Output of a DFT surrogate for known or invented materials (not simulated directly)

When CaLi2O4 (P2/c) (at T = 300 K) is calculated with ML-r2SCAN+U, the lattice thermal conductivity at a grain size of 100 nm is 4.07 W/(m K).